Machine-learning estimates, not calculations

Zr2Se(010) [Pnnm] grown on Ti5Si3(0001) [P6_3/mcm]
functional: surrogate r2SCAN+rVV10
work of separation (WoS): 3.1 J/m^2

PbS(111) [Fm-3m] grown on CdS(11-20) [P6_3mc]
functional: surrogate r2SCAN+rVV10
work of separation (WoS): 0.4 J/m^2

Hf(0001) in contact with scheelite-type LiYF4(112)
functional: surrogate r2SCAN+rVV10
remark: this method failed a lab check: a work of adhesion's change between two substrates
interfacial cleavage energy: 0.9 J/m^2

WSi2(101) [I4/mmm] grown on Ni3N(10-11) [P6_322]
functional: surrogate r2SCAN+rVV10
work of separation (WoS): 5.3 J/m^2

IrAs3(100) [Im-3] grown on InN(11-20) [P6_3mc]
functional: surrogate r2SCAN+rVV10
work of separation (WoS): 1.7 J/m^2

Ti2C(111) [Fd-3m] grown on TaN(100) [Fm-3m]
functional: surrogate r2SCAN+rVV10
work of separation (WoS): 4 J/m^2

Ti3AlC(100) [Pm-3m] grown on Ti2AlN(0001) [P6_3/mmc]
functional: surrogate r2SCAN+rVV10
work of separation (WoS): 4.2 J/m^2

MgPd(110) [Pm-3m] grown on BaF2(111) [Fm-3m]
functional: surrogate r2SCAN+rVV10
remark: this method failed a lab check: work of separation
work of separation (WoS): 0.5 J/m^2

Rh(001) in contact with Ta-terminated CuAl2-type Ta2B(001)
functional: surrogate r2SCAN+rVV10
remark: this method has passed no lab check, and failed one on pairs that react
interfacial cleavage energy: 6.1 J/m^2

Dy(10-10) [P6_3/mmc] grown on MgO(100) [Fm-3m]
functional: surrogate r2SCAN+rVV10
remark: this method failed a lab check: work of separation
work of separation (WoS): 0.9 J/m^2

GaN(110) [F-43m] grown on RuSi(100) [P2_13]
functional: surrogate r2SCAN+rVV10
work of separation (WoS): 2 J/m^2

HgIn(01-12) [R-3m] grown on InS(010) [Pnnm]
functional: surrogate r2SCAN+rVV10
remark: this method failed a lab check: work of separation
work of separation (WoS): 0.7 J/m^2

I41/amd Mo2N(001) on P4/nmm ThOTe(001)
functional: surrogate r2SCAN+rVV10
remark: this method failed a lab check: work of separation
work of separation (WoS): 1.1 J/m^2

ZnSe2(110) [Pa-3] grown on RbTmS2(10-14) [R-3m]
functional: surrogate r2SCAN+rVV10
work of separation (WoS): 0.6 J/m^2

Ca2Ta2O7(100) [Fd-3m] grown on SrCO3(101) [Pnma]
functional: surrogate r2SCAN+rVV10
work of separation (WoS): 0.8 J/m^2

MnPt(001) [P4/mmm] grown on Mo(110) [Im-3m]
functional: surrogate r2SCAN+rVV10
work of separation (WoS): 4.5 J/m^2